Surrogate-model predictions (not calculations):

Calculations on the (001) surface of zirconium tin oxide ZrSn2O (Cmmm) with ML-r2SCAN+rVV10 yield a specific surface energy of 0.53 J/m².